# Properties predicted by machine learning for real and hypothetical materials (not first-principles results)

At the ML-r2SCAN meta-GGA level, Ni3Pt on amorphous Al2O3 (remark: a learned potential made the glass) shows a rigid work of separation of 1.5 J m⁻².
According to ML-HSE06 hybrid DFT, MgCNI (space group P3m1, No. 156) has an estimated bandgap energy of 4.5 eV.